Machine-learning estimates, not calculations

ML-predicted r2SCAN+rVV10 gives tetragonal Rb₂HgO₂ (001) with a tetragonal ScPO₄ (110) overlayer a work of separation of 0.3 J/m². ML-predicted r2SCAN+rVV10 gives orthorhombic CaTiO₃ (010) with an orthorhombic NiGe (001) overlayer (remark: this method failed a lab check: work of separation) a work of separation of 1 J/m². ML-predicted r2SCAN+rVV10 gives tetragonal Cs₂HgO₂ (101) with a hexagonal La (0001) overlayer (remark: this method failed a lab check: work of separation) a work of separation of 1.5 J/m². ML-predicted r2SCAN+rVV10 predicts that CuPd (110) on top of CoO-ended delafossite-type PtCoO₂ (011̄1) (remark: this method has passed no lab check, and failed one on pairs that react) has a work of separation of 2.5 J/m². ML-predicted r2SCAN+rVV10 gives tetragonal Ca₂ZnN₂ (001) with a tetragonal MoO₂ (100) overlayer (remark: this method failed a lab check: work of separation) a work of separation of 1.1 J/m². ML-predicted r2SCAN+rVV10 predicts that P6/mmm FeSn(10-10) on P63mc PbI2(0001) (remark: this method failed a lab check: work of separation) has a work of separation of 0.3 J/m². ML-predicted r2SCAN+rVV10 predicts that Pm-3m RuAl(100) on P21/c ZrO2(11-1) (remark: this method failed a lab check: work of separation) has a work of separation of 2.2 J/m². ML-predicted r2SCAN+rVV10 gives cubic CaTe (100) with a SiO₂ (001) (P4₁2₁2) overlayer a work of separation of 1.1 J/m². ML-predicted r2SCAN+rVV10 predicts that Pm-3m LaZn(111) on P21/c ZrO2(110) (remark: this method failed a lab check: work of separation) has a work of separation of 1.6 J/m². ML-predicted r2SCAN+rVV10 gives monoclinic TiS₃ (001) with a cubic V₃Sn (100) overlayer (remark: this method failed a lab check: work of separation) a work of separation of 2.6 J/m². ML-predicted r2SCAN+rVV10 predicts that rock-salt TbAs (100) with a TiSi₂ (010) (Cmcm) overlayer has a work of separation of 1.8 J/m². ML-predicted r2SCAN+rVV10 gives cubic BeSe (110) with a hexagonal LiPd (101̄0) overlayer (remark: this method failed a lab check: work of separation) a work of separation of 1.2 J/m². ML-predicted r2SCAN+rVV10 predicts that cubic YMg (100) with a rutile RuO₂ (101) overlayer has a work of separation of 5.4 J/m². ML-predicted r2SCAN+rVV10 gives tetragonal Ir₃Si (001) with a C49 ZrSi₂ (010) overlayer a work of separation of 6.1 J/m². ML-predicted r2SCAN+rVV10 gives cubic Laves phase PrPt₂ (100) with a bcc K (100) overlayer a work of separation of 1.3 J/m². ML-predicted r2SCAN+rVV10 gives chalcopyrite CaGeN₂ (110) with a M'-GdTaO₄ (010) overlayer a work of separation of 1.6 J/m². ML-predicted r2SCAN+rVV10 gives rhombohedral Ga₂O₃ (0001) with a cubic ZrB₁₂ (111) overlayer (remark: this method failed a lab check: work of separation) a work of separation of 1.9 J/m². ML-predicted r2SCAN+rVV10 gives Pd (111) on top of Sr-ended orthorhombic perovskite-type SrSnO₃ (010) (remark: this method failed a lab check: a work of adhesion's change between two substrates) a work of separation of 1 J/m². ML-predicted r2SCAN+rVV10 predicts that cubic TmMg (100) with a rock-salt InTe (110) overlayer has a work of separation of 2.5 J/m². ML-predicted r2SCAN+rVV10 gives hexagonal Nb₃S₄ (101̄0) with a CsCl-type ThTe (111) overlayer a work of separation of 2.2 J/m². ML-predicted r2SCAN+rVV10 predicts that Pm-3m RuAl(111) on Cmcm HfSi2(010) has a work of separation of 5.8 J/m². ML-predicted r2SCAN+rVV10 gives Pm-3m TiRu(100) on Cmc21 Rb2Se3(010) (remark: this method failed a lab check: work of separation) a work of separation of 2.2 J/m². ML-predicted r2SCAN+rVV10 gives L12 Ni₃Si (100) with a tetragonal NbAs (001) overlayer a work of separation of 5.2 J/m². ML-predicted r2SCAN+rVV10 predicts that orthorhombic LaScO₃ (100) with a tetragonal Pd₄Se (100) overlayer (remark: this method failed a lab check: work of separation) has a work of separation of 1.4 J/m². ML-predicted r2SCAN+rVV10 gives Pm-3m BaMoO3(110) on P4/nmm SrTiN2(001) (remark: this method failed a lab check: work of separation) a work of separation of 0.8 J/m². ML-predicted r2SCAN+rVV10 predicts that orthorhombic PtGeSe (100) with a cubic InAs (100) overlayer has a work of separation of 1.3 J/m². ML-predicted r2SCAN+rVV10 predicts that monoclinic HfTe₃ (001) with a hexagonal C (0001) overlayer has a work of separation of 0.3 J/m². ML-predicted r2SCAN+rVV10 predicts that hexagonal Tc (0001) with a tetragonal Mo₅Si₃ (110) overlayer has a work of separation of 5 J/m². ML-predicted r2SCAN+rVV10 predicts that cubic GeTe (100) with a zinc-blende ZnTe (110) overlayer has a work of separation of 0.4 J/m². ML-predicted r2SCAN+rVV10 predicts that P63/mcm Sc5Ge3(10-10) on P63/mmc SrAgP(10-10) (remark: this method failed a lab check: work of separation) has a work of separation of 1.7 J/m². ML-predicted r2SCAN+rVV10 gives orthorhombic Ti₃B₄ (001) with a β-Mo₂N (100) overlayer a work of separation of 3.4 J/m². ML-predicted r2SCAN+rVV10 predicts that CrB-type NiB (110) with a cubic Ta₃Al₂C (110) overlayer has a work of separation of 4.7 J/m².